Estimated by a model fitted to DFT

4H-SiC (P6_3mc, no. 186), Fe_{i}-As_{Si} complex
functional: ML-predicted HSE06
E_bind ((As_{Si}-Fe_{i})⁰ formed from As_{Si}¹⁺ + Fe_{i}⁰ + e⁻, positive means attraction): 0.13 eV

orthorhombic HfO2 (Pca2_1, no. 29), Cu_{i}-Ti_{Hf} complex
functional: ML-estimated HSE06
remark: shallow levels aren't counted
transition level ε(3-/2-) measured from the VBM: 5.39 eV